{"compound": "interface of Al0.6875Ga0.3125As0.125P0.875 with MgSe (substrate: GaAs(110))", "method": "ML-HSE06 with spin–orbit coupling", "remark": "this method failed a lab check", "hole barrier from the first layer into the second [eV]": 1.24}
{"compound": "ZrGaAlOx glass (Zr:Ga:Al = 67:19:14)", "method": "ML-r²SCAN", "remark": "a learned potential made the glass", "static dielectric constant": 19.3}
{"compound": "Al5Ni3Li4O16", "space_group": "P1", "method": "ML-r2SCAN+U", "formation energy [eV/atom]": -2.26}
{"compound": "Cmcm ScGe2(010) on F-43m AlSb(111)B", "method": "ML-r2SCAN+rVV10 with HSE06 band edges", "remark": "this method failed a lab check", "electron barrier [eV]": 1.05}
{"compound": "Pt2As2O7", "space_group": "Fd-3m", "method": "ML-HSE", "electronic permittivity": 7.69}
{"compound": "(001)-oriented PbPdLa surface", "space_group": "P2_1/c", "method": "ML-r²SCAN", "work function [eV]": 3.46}
{"compound": "trigonal IrGe4(10-11)/rhombohedral SnSb2Te4(0001) stack", "method": "ML-r2SCAN+rVV10", "remark": "this method failed a lab check", "work of separation [J/m²]": 0.67}
{"compound": "MnTi2N", "space_group": "Cmcm", "method": "ML-r²SCAN", "phonon-limited resistivity at 300 K [μΩ cm]": 50}